Machine-learning estimates, not calculations

Compound & Functional & Remark & Result \\
\hline
Pm-3m HoHg(111) on Fm-3m Rb2Te(111) & ML-r2SCAN+rVV10 & this method failed a lab check: work of separation & work per unit area to separate the interface into two free surfaces 0.6 J/m² \\
Ti$_{3}$Al(0001) (P6$_{3}$/mmc) grown on Sr$_{3}$V$_{2}$O$_{8}$(0001) (R$\bar{3}$m) & ML-r2SCAN+rVV10 & this method failed a lab check: work of separation & work per unit area to separate the interface into two free surfaces 1.43 J/m² \\
Au(001)/orthorhombic perovskite-type YAlO$_{3}$(010) & ML-r2SCAN+rVV10 & this method failed a lab check: a work of adhesion's change between two substrates & reversible work per unit area to separate the interface into two free surfaces 1.57 J/m² \\
Ti$_{2}$O$_{3}$(11$\bar{2}$0) (R$\bar{3}$c) grown on Zr$_{2}$Ni(101) (I4/mcm) & ML-r2SCAN+rVV10 & - & work per unit area to separate the interface into two free surfaces 2.63 J/m² \\
I-42m Ag2ZnSnS4(103) on I41/amd BaCu2O2(100) & ML-r2SCAN+rVV10 & - & work per unit area to separate the interface into two free surfaces 1 J/m² \\
Nb$_{4}$AlC$_{3}$(0001) (P6$_{3}$/mmc) grown on TaN(100) (Fm$\bar{3}$m) & ML-r2SCAN+rVV10 & - & work per unit area to separate the interface into two free surfaces 3.54 J/m² \\
V$_{3}$Sn(100) (Pm$\bar{3}$n) grown on Na(111) (Im$\bar{3}$m) & ML-r2SCAN+rVV10 & - & work per unit area to separate the interface into two free surfaces 1.2 J/m² \\
TaN(11$\bar{2}$0) (P$\bar{6}$2m) grown on MnPd(001) (P4/mmm) & ML-r2SCAN+rVV10 & - & work per unit area to separate the interface into two free surfaces 3.31 J/m² \\
Mo(100) (Im$\bar{3}$m) grown on SrCN$_{2}$(01$\bar{1}$2) (R$\bar{3}$m) & ML-r2SCAN+rVV10 & this method failed a lab check: work of separation & work per unit area to separate the interface into two free surfaces 1.27 J/m² \\
YGe(111) (Cmcm) grown on CdGeAs$_{2}$(100) (I$\bar{4}$2d) & ML-r2SCAN+rVV10 & this method failed a lab check: work of separation & work per unit area to separate the interface into two free surfaces 1.35 J/m² \\
Ce(001)/M′-fergusonite-type YTaO$_{4}$($\bar{1}$11) & ML-r2SCAN+rVV10 & this method failed a lab check: a work of adhesion's change between two substrates & reversible work per unit area to separate the interface into two free surfaces 1.47 J/m² \\
Fd-3m LiGa(111) on R-3c Fe2O3(0001) & ML-r2SCAN+rVV10 & this method failed a lab check: work of separation & work per unit area to separate the interface into two free surfaces 2.4 J/m² \\
Ba$_{3}$P$_{14}$(010) (P2$_{1}$/c) grown on NaI(100) (Fm$\bar{3}$m) & ML-r2SCAN+rVV10 & - & work per unit area to separate the interface into two free surfaces 0.2 J/m² \\
HoTl(110) (Pm$\bar{3}$m) grown on CuTe(001) (Pmmn) & ML-r2SCAN+rVV10 & - & work per unit area to separate the interface into two free surfaces 1.21 J/m² \\
InTe(100) (Fm$\bar{3}$m) grown on Ni$_{3}$Sn$_{4}$(001) (C2/m) & ML-r2SCAN+rVV10 & - & work per unit area to separate the interface into two free surfaces 1 J/m² \\
TiSi$_{2}$(010) (Cmcm) grown on BaAg$_{5}$(11$\bar{2}$1) (P6/mmm) & ML-r2SCAN+rVV10 & - & work per unit area to separate the interface into two free surfaces 1.89 J/m² \\
CaTiO$_{3}$(001) (Pnma) grown on GaN(110) (F$\bar{4}$3m) & ML-r2SCAN+rVV10 & - & work per unit area to separate the interface into two free surfaces 1.72 J/m² \\
LaZn(111) (Pm$\bar{3}$m) grown on YAlO$_{3}$(110) (Pnma) & ML-r2SCAN+rVV10 & this method failed a lab check: work of separation & work per unit area to separate the interface into two free surfaces 1.62 J/m² \\
Fd-3m MgRh2O4(110) on Pnma LaYO3(100) & ML-r2SCAN+rVV10 & - & work per unit area to separate the interface into two free surfaces 2.67 J/m² \\
In(101)/rutile-type MgF$_{2}$(101) & ML-r2SCAN+rVV10 & this method failed a lab check: a work of adhesion's change between two substrates & reversible work per unit area to separate the interface into two free surfaces 0.29 J/m² \\
Cmmm Nb5B6(010) on I41/a CaWO4(001) & ML-r2SCAN+rVV10 & this method failed a lab check: work of separation & work per unit area to separate the interface into two free surfaces 1.85 J/m² \\
MoB$_{2}$(10$\bar{1}$4) (R$\bar{3}$m) grown on LiO(0001) (P6$_{3}$/mmc) & ML-r2SCAN+rVV10 & this method failed a lab check: work of separation & work per unit area to separate the interface into two free surfaces 1.13 J/m² \\
Pnnm FeAs2(010) on P-3m1 Ba3MgNb2O9(0001) & ML-r2SCAN+rVV10 & - & work per unit area to separate the interface into two free surfaces 0.63 J/m² \\
Sr(001)/zircon-type YPO$_{4}$(100) & ML-r2SCAN+rVV10 & this method failed a lab check: a work of adhesion's change between two substrates & reversible work per unit area to separate the interface into two free surfaces 0.76 J/m² \\